Output of a DFT surrogate for known or invented materials (not simulated directly):

Cs2PaCl6(331) surface (space group Fm-3m), from the bulk band edges | ML-r2SCAN+rVV10 | ionization potential (IP) 4.50 eV
a-La0.66Sr0.34O1.33 | ML-r2SCAN with HSE06's shift (remark: a learned potential made the glass; this method failed a lab check) | estimated Tauc band gap 4.50 eV